Surrogate-model predictions

ML-estimated r2SCAN+rVV10 predicts that a cubic Ca(111)/orthorhombic TaNi3(100) junction has a separation work of 2.6 J/m^2.